Machine-learning estimates, not calculations

crystal  symmetry  system  theory  result
monoclinic HfO₂  P2₁/c  Cd_Hf-F_O associate  ML-predicted HSE06  association energy (Cd_Hf (q = 0) + F_O (q = +1) ⇌ (Cd_Hf–F_O) (q = +1), isolated defects minus complex) 0.45 eV
Ge-I  -  V_Ge-Clᵢ associate  ML-predicted HSE06  association energy (V_Ge (q = -3) + Clᵢ (q = +1) ⇌ (V_Ge–Clᵢ) (q = -2), isolated defects minus complex) 2.23 eV
wurtzite GaN  P6₃mc  Gaᵢ-Liᵢ associate  estimated HSE06  association energy (Gaᵢ (q = +1) + Liᵢ (q = +1) + 2 e⁻ ⇌ (Gaᵢ–Liᵢ) (q = 0), isolated defects minus complex) 0.39 eV
argutite (GeO₂)  -  Nb_Ge-Geᵢ associate  surrogate HSE06  association energy (Fermi energy at the valence band edge, isolated defects minus complex) -1.02 eV